| formula | symmetry | theory | remark | highest zone-center phonon frequency [cm-1] |
|---|---|---|---|---|
| YW3Ga2 | No. 191 | ML-r²SCAN | without LO-TO splitting | 278 |